Rough figures, taken from calculations and perturbed at random

formula  space group  system  method  remark  result
hafnon, HfSiO4  -  complex of substitutional aluminum on the silicon sublattice and fluorine in place of one oxygen atom  approximate HSE06  -  binding energy for Al_Si(0) + F_O(+1) → Al_Si–F_O(+1) 0.66 eV
monoclinic HfO2  P21/c  substitutional Ba on the Hf sublattice next to a V_O vacancy  approximate HSE06  the host may rearrange around Ba_Hf–v_O(+2); a lower state of Ba_Hf–v_O(+2) may be missing  transition level above valence band (+2/0) 1.27 eV
silicon  -  Sb on Si's site next to interstitial N  approximate HSE06  -  complex binding energy, Sb_Si(+1) + N_i(-1) → Sb_Si–N_i(0) 0.99 eV
cubic BN  -  interstitially diffusing Ag in charge state +1  approximate HSE06  -  migration barrier (in all three dimensions) 1.5 eV
Al2O3  -  interstitial Si in charge state +4, θ-phase  approximate r2SCAN  In r2SCAN a form with the displaced host atom further from the guest, or the host further rearranged, lies up to 0.2 eV below the lowest compact form  migration barrier (along [0 1 0]) 1.03 eV
monoclinic ZrO2  -  Hf on Zr's site next to Nb on Zr's site  approximate HSE06  -  distance of the +1/0 level below the conduction band 1.56 eV
zinc-blende GaAs  F-43m  one O atom in place of a host As atom as a nearest neighbour of the As_Ga substitutional defect  approximate HSE06  -  +1/-1 level relative to the VBM 1.14 eV
rutile SnO2  -  Ga_Sn substitutional defect and the Sb-on-Sn substitution on neighbouring sites  approximate HSE06  -  stabilization energy of the pair in Ga_Sn(-1) + Sb_Sn(+1) → Ga_Sn–Sb_Sn(0) 0.84 eV
monoclinic Ga2O3  -  Ca_Ga-V_O pair  approximate HSE06  -  binding energy (positive if they attract) (Ca_Ga(-1) + v_O(0) → Ca_Ga–v_O(-1)) 0.76 eV
cuprite (Cu2O)  -  V_Cu defect and the Cu vacancy on neighbouring sites  approximate HSE06  the host may rearrange around v_Cu–v_Cu(-1); the host may rearrange around v_Cu(0)  binding energy (positive if they attract) (v_Cu(-1) + v_Cu(0) → v_Cu–v_Cu(-1)) 0.06 eV
quartz (SiO2)  P3221  1NN complex of the K_i defect with Zr at a site normally held by Si  approximate HSE06  -  complex binding energy with E_F at mid-gap 0.01 eV
MgO  -  -2 state of Zn(Mg) diffusing via V(Mg), rock-salt  approximate HSE06  1 of the search's elastic bands or relaxations gave no result, which could hide a lower path  rate-limiting migration barrier (in all three dimensions) 1.59 eV
wurtzite ZnO  -  Na on Zn's site next to S on O's site  approximate HSE06  Na_Zn–S_O(+5) can rearrange into a lower defect; the host may rearrange around Na_Zn–S_O(+5); Na_Zn–S_O(+5) may not be converged; a level of Na_Zn may be missing; the host may rearrange around S_O(+2)  binding energy (positive if they attract) (Na_Zn(-1) + S_O(+2) + 4 h⁺ → Na_Zn–S_O(+5)) 4.53 eV
4H-SiC  P63mc  complex of germanium in place of one silicon atom and interstitial carbon  approximate HSE06  -  binding energy (positive if they attract) (Ge_Si(0) + C_i(+1) → Ge_Si–C_i(+1)) -0.37 eV
wurtzite AlN  P63mc  Y_Al-Y_Al complex  approximate HSE06  -  binding energy with the Fermi level at mid-gap -0.35 eV
HfZrO4  Pc  N on O's site next to Y on Zr's site, an ordered alloy  approximate HSE06  -  binding energy (positive if they attract) (N_O(-1) + Y_Zr(-1) → N_O–Y_Zr(-2)) -0.61 eV
wurtzite GaN  P63mc  V_Ga defect paired with Fe substituting for Ga at nearest-neighbour distance  approximate HSE06  -  neutral complex dissociation energy 0.23 eV
ZnTe  -  diffusing Ar interstitials in charge state 0, zinc-blende  approximate r2SCAN  -  migration barrier (in all three dimensions) 1.2 eV
rutile GeO2  -  nearest-neighbour configuration of the As-on-Ge substitution and a single Si atom replacing Ge  approximate HSE06  -  defect-pair binding energy for As_Ge(-1) + Si_Ge(0) → As_Ge–Si_Ge(-1) 0.07 eV
GaP  -  +1 state of interstitial Ag atoms, zinc-blende  approximate r2SCAN  -  energy barrier for diffusion (excluding formation) (in all three dimensions) 0.49 eV
germanium  -  nearest-neighbor pair of a vacancy on the Ge site and a Ge vacancy  approximate HSE06  -  (-3/-4) level measured from the valence band maximum 0.77 eV
anatase TiO2  -  F_O-V_O complex  approximate HSE06  -  binding energy when E_F lies at the host's own trapped hole's level -0.14 eV
CuAu-type InGaAs2  -  complex of Zn substituting for Ga and a missing Ga atom, an ordered alloy  approximate HSE06  Zn_Ga–v_Ga(-1) can rearrange into a lower defect; Zn_Ga–v_Ga(-2) is lower with its parts further apart; the host may rearrange around Zn_Ga–v_Ga(-2); Zn_Ga–v_Ga can rearrange into a lower defect  -1/-2 ionization level above the VBM 0.57 eV
cubic In2O3  -  nearest-neighbor pair of a hydrogen atom at an interstitial site and a vacancy on the indium site  approximate HSE06  the host may rearrange around v_In–H_i(+1)  binding energy of the complex formed via v_In(0) + H_i(+1) → v_In–H_i(+1) 1.14 eV